# Learned estimates of DFT results for materials that may not exist (not calculations)

With ML-DFT (r2SCAN), we obtain for Ti2GaCu3O6 (P-3m1) a clamped-ion permittivity ε∞ computed with the r2SCAN functional of 7.48.
Calculations on In2HfF6 (P-1) with ML-hybrid DFT (HSE06) yield an ε∞ of 3.59.
With ML-DFT (r2SCAN), we obtain for Pu2ThO6 (P-3m1) an ε∞ of 5.76.
With ML-hybrid DFT (HSE06), we obtain for MnAg2SiS4 (I-4) an ε∞ of 5.41.
With ML-hybrid DFT (HSE06), we obtain for LaMoBO6 (P21) an ε∞ of 3.42.
Calculations on Gd(OH)2Cl (P21/m) with ML-DFT (r2SCAN) yield an ε∞ of 3.38.
Calculations on Ag12Cu4Te3SeS12 (P-1) with ML-r2SCAN and r2SCAN+rVV10 yield an ε∞ of 11.2.
With ML-DFT (r2SCAN), we obtain for AgGaS2O8 (C2/m) an ε∞ of 2.79.